About these data: all values are estimated by a machine-learned model of the named method and are neither calculated nor measured. Some random noise has been added.

The estimated DFT (r2SCAN) number for the segregation energy per atom (most stable interface position minus a position inside the semiconductor) of one In atom in place of a host Ge atom at the interface of Ge(110) with an overlayer of AuCu (remark: an idealized interface) is -0.9 eV.
For reference, the estimated hybrid DFT (HSE06) pairing energy for neutral pair from neutral constituents (isolated defects minus complex) for a pair made of interstitial Au and interstitial Mn in cubic In2O3 is about 1.5 eV.
We report the estimated hybrid DFT (HSE06) attachment energy (one extra neutral interstitial joining a neutral cluster, positive if bound) for a single S interstitial added to a vacancy with four Se on neighbouring lattice sites in germanium (Ge) as 1.2 eV.
In estimated r2SCAN+rVV10, the relaxed work of adhesion associated with an interface holding 8.8e14 atoms/cm² of Mg between Tl(0001) and W2C(111) (ζ-Fe2N structure) (remark: this method has passed no lab check, and failed one on pairs that react) is 1.62 J/m2.
The estimated hybrid DFT (HSE06) binding energy (isolated defects minus complex) for neutral defects for the Li_i-W_i associate in diamond cubic elemental silicon is 0.4 eV.
The estimated DFT (r2SCAN) interfacial work of separation (both surfaces relaxed, impurity retained by the one that binds it more strongly) for an overlayer of Sn(100) on YF3(010) (β-YF3 structure) with 13.6 atoms of H per square nanometre at the buried interface (remark: not checked against measurements) is about 0.0 J/m2.
Estimated interstitial binding energy (relative to the existing neutral cluster and a distant neutral interstitial, positive if bound) for the Pt_i defect bound to the vacancy-dopant cluster MgV in germanium (estimated hybrid DFT (HSE06)): about 2.9 eV.
[estimated hybrid DFT (HSE06)] The binding energy of the complex for neutral pair from neutral constituents (positive means attraction) for a Se_Ge-Na_i pair in zinc-blende Si0.5Ge0.5 (F-43m, ordered alloy) is about 0.62 eV.
The estimated r2SCAN+rVV10 functional places the film-substrate work of separation (including relaxation, with the impurity remaining on the surface where it is more stable) for a layer of Ni(001) on a substrate of MgTiO3(10-14) (ilmenite structure) with 12.0 atoms/nm² of Cr sandwiched between them (remark: this method failed a lab check: a work of adhesion's change between two substrates) at 1.8 J/m2.
With exchange and correlation described by estimated hybrid DFT (HSE06), the sequential binding energy (energy with which the preformed neutral cluster holds one further neutral interstitial) for the vanadium interstitial added to a monovacancy with one Sb substituted in its first shell in germanium is 3.1 eV.
According to estimated hybrid DFT (HSE06), the binding energy (positive if they attract) (between neutral defects) for the Nb–B complex (Nb_La–B_i) in A-La2O3 equals about 2.1 eV.
For the Zr5Ge3 (Mn5Si3 type)/SiGe(001) heterointerface hosting a single Cu interstitial (remark: an idealized interface), the estimated DFT (r2SCAN) segregation energy per atom (most stable interface position minus a position inside the semiconductor) is about -1.88 eV.
For As_O-Si_O in tetragonal SrTiO3 (I4/mcm, No. 140), the binding energy (positive if they attract) (between neutral defects) expected from estimated hybrid DFT (HSE06) is 1.7 eV.
With exchange and correlation described by estimated DFT (r2SCAN), the work of adhesion (energy per area to part the interface into relaxed surfaces, leaving the impurity where the energy is lower) for RuAl(110)/HfO2(210) (polar orthorhombic hafnia structure) with N at a dose of 4.4e14 cm^-2 between film and substrate (remark: not checked against measurements) is 1.2 J/m2.
